Q: What does ML-r2SCAN give for Zr$_4$TiSi$_5$ (C2/m)?
A: The shear modulus is 87 GPa.

Q: What does ML-HSE06 give for glassy GeTeS (atomic ratio Ge:Te:S = 14:20:66) (remark: a learned potential made the glass)?
A: The estimated gap without tail states is 2.2 eV.

Task: estimate the ML-r²SCAN with HSE06's shift result for amorphous Si51Sr38Mn11 oxide (remark: a learned potential made the glass; this method failed a lab check).
Answer: estimated Tauc gap 4.3 eV

Task: estimate the ML-r2SCAN result for Sr$_2$SnS$_3$F$_2$ (Cmm2).
Answer: static dielectric constant 11

Q: What does ML-r²SCAN with hybrid band edges give for a 4H-SiC channel with an amorphous Sn$_{0.9}$Hf$_{0.1}$O$_{1.1}$ dielectric (remark: a learned potential made the glass; this method failed a lab check)?
A: The electron barrier is -1.1 eV.

Q: What does ML-HSE06 + spin-orbit coupling give for InAs$_{0.6875}$P$_{0.3125}$/In$_{0.1875}$Al$_{0.8125}$Sb (substrate: InP(001)) (remark: this method failed a lab check)?
A: The electron barrier from the first layer into the second is 0.9 eV.

Task: estimate the ML-r²SCAN with hybrid band edges result for a single-layer molybdenum disulfide channel with an amorphous Nb$_{0.9}$Hf$_{0.1}$O$_{2.45}$ dielectric (remark: a learned potential made the glass; this method failed a lab check).
Answer: electron barrier 0.5 eV

Q: What does ML-r²SCAN with hybrid band edges give for amorphous Y0.9Be0.1O1.24N0.14 on GaN (remark: a learned potential made the glass; this method failed a lab check)?
A: The electron barrier is 1.3 eV.

Task: estimate the ML-r²SCAN+rVV10 with HSE06 band edges result for a film of B1 magnesium oxide (100) on monoclinic boron carbide (010).
Answer: valence offset (film less substrate) -2.5 eV

Task: estimate the ML-r²SCAN+D3 result for glassy GaGeS (atomic ratio Ga:Ge:S = 18:15:67) (remark: a learned potential made the glass).
Answer: formation energy -0.4 eV/atom

Q: What does ML-HSE06 give for glassy Si$_{24.9}$Al$_{6.3}$Sc$_{3.9}$O$_{65}$ (remark: a learned potential made the glass)?
A: The estimated gap with tail states is 5.8 eV.

Task: estimate the ML model of a dielectric-dependent hybrid + spin-orbit coupling result for calcium stannate/Ba$_{0.5}$Pb$_{0.5}$TiO$_3$ (substrate: KTaO$_3$(001)) (remark: this method failed a lab check).
Answer: electron barrier from the first layer into the second -0.6 eV

Q: What does ML-HSE06 give for Ca$_4$As$_2$O (I4/mmm)?
A: The electronic permittivity is 6.7.

Q: What does ML-r2SCAN give for MgAu2O4 (I41/a)?
A: The hole mass is 2.7 m_e.

Q: What does ML-r²SCAN+rVV10 give for amorphous Ti94Al6 oxynitride with 76% N (remark: a learned potential made the glass)?
A: The Young's modulus is 173 GPa.

Q: What does ML-r2SCAN give for K$_{24}$SeS$_8$O$_3$(101) surface (Immm)?
A: The ionization energy is 2.5 eV.